Estimates, from a fitted model

# ML-estimated forbidden gap [eV]; ML-estimated temperature of fusion [K]
Na0.58Li0.42VO3: 2.93 880
Ba2.7Hf3Sr6.3Ge2Se19: 1.84 1500
Cs2BaLa14CoS24: 2.02 1800
Na2Mg(TiSe3)2: 1.10 1100
cubic CdSb2Se4 [Fd-3m, cubic]: 1.08 900
Ga4Hg11As4O0.1Br15.9: 2.36 570
AgScS2: 2.07 1500
Ag3NaCa2O6: 1.49 1300
Cs3Se2Br11: 2.21 810
CuC2N2: 3.88 550
Cu1.73Ag0.27ZnSnSe4: 1.00 1100
K4SnHg3I12: 1.80 590
Ca2Cd0.3Zn0.7As2: 1.43 1600
Hf0.97Zr0.03S2: 1.92 1800
CsDyZnS2.85Au0.15: 2.83 1500
Bi2MgAs2O9: 3.55 1300